Estimated by a model fitted to DFT

Within surrogate r²SCAN+rVV10, P41212 Ti5Si4(001) on I4/mmm CaO2(001) (remark: this method failed a lab check: work of separation) is found to have an interfacial work of separation of 6.7 J/m^2.
P63mc AlN (10-10) covered by Pm-3n Nb3Te (110) was studied in surrogate r²SCAN+rVV10 (remark: this method failed a lab check: work of separation), where its interfacial work of separation equals 2.7 J/m^2.